Surrogate-model predictions (not first-principles results).

Task: estimate the ML-r2SCAN+rVV10 result for Y₃Te₂Se (space group I4/mmm).
Answer: predicted band gap 0.0 eV

Task: estimate the ML-r2SCAN+rVV10 result for KZnSb (space group P-6m2).
Answer: predicted band gap 0.8 eV

Task: estimate the ML-r2SCAN+rVV10 result for Cs₂AgVO₄ (space group P3m1).
Answer: predicted band gap 3.2 eV

Task: estimate the ML-DFT (r2SCAN) result for PdAsTe₄ (space group P2/m).
Answer: predicted band gap 0.0 eV

Task: estimate the ML-DFT (r2SCAN) result for SrAu₅In (space group P2₁/c).
Answer: predicted band gap 0.0 eV

Q: What does ML-DFT (r2SCAN) give for LaAg₃Se₃ (space group P-31m)?
A: The predicted band gap is 1.3 eV.

Task: estimate the ML-r2SCAN+U+rVV10 result for Ni₂ScNbO₆ (space group P2₁).
Answer: predicted band gap 3.2 eV

Q: What does ML-DFT (r2SCAN) give for In₈SiNi₅Pd₃ (space group P4₂/nnm)?
A: The predicted band gap is 0.0 eV.